Neural-network predictions for materials that may not exist (not first-principles results)

ML-DFT-r2SCAN predicts that Ge2NiY3 in P63/mmc has a density of 5.85 g/cm³.
ML-DFT-r2SCAN predicts that Ti3Ni2CuZn3 in P-62m has an absorption of a small sphere in water (700 to 1350 nm) of 3.92 μm²/μm³.
ML-r²SCAN+rVV10 gives NpLa3Cs3S8 in R-3m a distance to the next valence band of its spin of 0.008 eV.
ML-r²SCAN+rVV10 predicts that orthorhombic ZrSi(010) with a cubic Fe3O4(100) overlayer has a contact potential of 0.00 eV.
ML-r²SCAN+rVV10 predicts that AgBrF6 in P21 has a gap slope with pressure of -28 meV/GPa.
ML-r²SCAN+rVV10 gives LaPu12Te6As3RhSe4 in P1 a hydrostatic bulk modulus of 57 GPa.
ML-r²SCANh predicts that ZnLuMgSbO6 in P21 has a volume of 11.1 Å³/atom.
ML-DFT-r2SCAN gives the (01-12) surface of Zr5Al2C3 in R-3m a tensile surface stress averaged over directions of 0.97 N/m.
ML-DFT-r2SCAN predicts that ZnCuZr in P-6m2 has a longitudinal sound speed of 5.03 km/s.
ML-r²SCAN+U and HSE06 predicts that Cu2O(SO4) (copper oxysulfate) in I4/mcm has a refractive index of 1.85.
ML-DFT-r2SCAN gives TiSrGeO6 in P312 an electron mass (in the ab plane) of 2.32 m_e.
ML-DFT-r2SCAN predicts that Ba2CuO5C in Pbam has a minimum lattice thermal conductivity of 0.94 W/(m K).